# A fitted model's guesses for possibly hypothetical materials (not simulated directly)

Crystal	Space group	Method	Spin-splitting energy ΔE (CB) [meV]
TlAlO3	C2/m	ML-r2SCAN with spin–orbit coupling	0